Surrogate-model predictions for materials that may not exist (not simulated directly)

Crystal  Space group  Case  Theory  Remark  Result
SrNi2Sb2  R3m  -  ML-DFT (r2SCAN)  -  bare plasma frequency ωpl 4.2 eV
glassy Nb0.87Sn0.13  -  -  ML-r2SCAN+rVV10  a learned potential made the glass  material density 8.2 g/cc
Ta0.5Si0.29Sc0.21O2.145 glass  -  -  ML-r2SCAN+rVV10  a learned potential made the glass  material density 5.5 g/cc
Mg0.92Al0.08O1.04 glass  -  -  ML-r2SCAN with HSE06's shift  a learned potential made the glass; this method failed a lab check  predicted Eg (Tauc) 4.2 eV
tetragonal TlCdClF2  P4mm  -  ML-DFT (r2SCAN)  -  electron effective mass 0.5 m₀
Ca2Mg2CuAs3  P63/mmc  -  ML-r2SCAN+rVV10  -  modulus of elasticity in shear 45 GPa
cubic manganese aluminum  Pm-3m  (2 1 1)-oriented surface  ML-r2SCAN+rVV10  -  work function 4.3 eV
trigonal Ca2GaTaO6  P-3m1  -  ML-hybrid DFT (HSE06)  -  predicted band-gap energy 4.8 eV
Zn(0001) on TiO2(101) (rutile structure)  -  -  ML-r2SCAN+rVV10  this method failed a lab check  work of separation (WoS) 0.6 J/m2
Zr4CuAs  I422  Zr and Cu on each other's sites, charge: 0  ML-DFT (r2SCAN)  -  swap energy ΔE_swap for two nearby atoms 2.2 eV
Zr5C6  P63/mcm  (10-12) surface  ML-RPBE  -  E_ads(O) from RPBE -2.3 eV
TaRu3In2  P4/mmm  -  ML-DFT (r2SCAN)  -  bulk elastic modulus 205 GPa
trigonal ScHf6N9  P-31m  -  ML-DFT (r2SCAN)  -  mh* 0.8 m₀
P4/nmm LaOCl(001) on R-3m KErTe2(10-14)  -  -  ML-r2SCAN+rVV10 with HSE06 band edges  4f levels left out  VBO (LaOCl relative to KErTe2) -3.4 eV
monolayer SnS on Ti(11-20)  -  -  ML-r2SCAN+rVV10 with HSE06 band edges  this method failed a lab check  Schottky barrier Φn 0.9 eV
cubic elemental chromium  Im-3m  dilute Si solute  ML-DFT (r2SCAN)  -  solution enthalpy referenced to the pure solute element -0.5 eV
La2AlRhO6  P21/m  (121) surface  ML-DFT (r2SCAN)  -  IP 4.9 eV
monoclinic SrGa4O7 (100) covered by cubic MgAg (110)  -  -  ML-r2SCAN+rVV10 with HSE06 band edges  this method failed a lab check  Schottky barrier Φn 0.7 eV
hexagonal HfMgBe3Se6  P63mc  -  ML-r2SCAN, quasi-harmonic to first order  -  mean linear thermal expansion coefficient at 300 K from r2SCAN 9 ppm/°C
cubic Na2Se (111)/rhombohedral B (11-20) interface  -  -  ML-r2SCAN+rVV10 with HSE06 band edges  -  VBO (Na2Se relative to B) -2.3 eV
monoclinic Hg4Si2S7F2  P21/c  -  ML-DFT (r2SCAN)  -  mh* 2.2 m₀
monoclinic La2MoO6  C2/c  -  ML-r2SCAN+U  -  ε(0) 18
AgSiAsO  R3m  -  ML-DFT (r2SCAN)  -  bulk elastic modulus 80 GPa
tetragonal MnAu5Sb  P4/mmm  -  ML-DFT (r2SCAN)  -  bare plasma frequency ωpl 5.8 eV